Estimates for ideal, clean interfaces

VNi₃(001) (I4/mmm)/MgO(100) (Fm3̄m) | ML-predicted r2SCAN+rVV10 (remark: this method failed a lab check: work of separation) | work of separation W_sep: 1.07 J/m²